Machine-learning estimates, not calculations

With ML-predicted r²SCAN+rVV10, we obtain for the HfH2(101) (I4/mmm)/NiGe(011) (Pnma) interface a work of separation of 2.05 J/m².
Calculations on the CaSnO3(0001) (R-3)/ZrSe3(001) (P21/m) interface with ML-predicted r²SCAN+rVV10 yield a work of separation of 0.42 J/m².
Calculations on the Pd3Sn(100) (Pm-3m)/CdSnAs2(100) (I-42d) interface with ML-predicted r²SCAN+rVV10 (remark: this method failed a lab check: work of separation) yield a work of separation of 2.36 J/m².
Calculations on the ZrC(100) (Fm-3m)/LaNbO4(010) (C2/c) interface with ML-predicted r²SCAN+rVV10 (remark: this method failed a lab check: work of separation) yield a work of separation of 0.76 J/m².
With ML-predicted r²SCAN+rVV10, we obtain for the Nb3Si2(100) (P4/mbm)/MgPd(110) (Pm-3m) interface a work of separation of 2.66 J/m².
With ML-predicted r²SCAN+rVV10, we obtain for the InAs(110) (F-43m)/BiInO3(010) (Pna21) interface a work of separation of 1.17 J/m².
Calculations on La(111) bonded to NaTaO3(010) (orthorhombic perovskite type) with ML-predicted r²SCAN+rVV10 (remark: this method failed a lab check: a work of adhesion's change between two substrates) yield a work of separation of 1.15 J/m².
Calculations on Pm-3m YZn(100) on C2/c Nb2O5(111) with ML-predicted r²SCAN+rVV10 (remark: this method failed a lab check: work of separation) yield a work of separation of 3.38 J/m².
Calculations on the LaSb(100) (Fm-3m)/WC(10-10) (P-6m2) interface with ML-predicted r²SCAN+rVV10 yield a work of separation of 1.79 J/m².
Calculations on the CsPbBr3(010) (Pnma)/Ba2SnO4(001) (I4/mmm) interface with ML-predicted r²SCAN+rVV10 yield a work of separation of 0.67 J/m².
With ML-predicted r²SCAN+rVV10, we obtain for the YSi2(001) (I41/amd)/PtP2(100) (Pa-3) interface (remark: this method failed a lab check: work of separation) a work of separation of 2.11 J/m².
With ML-predicted r²SCAN+rVV10, we obtain for the YGe(010) (Cmcm)/BaZnOS(110) (Cmcm) interface (remark: this method failed a lab check: work of separation) a work of separation of 2.03 J/m².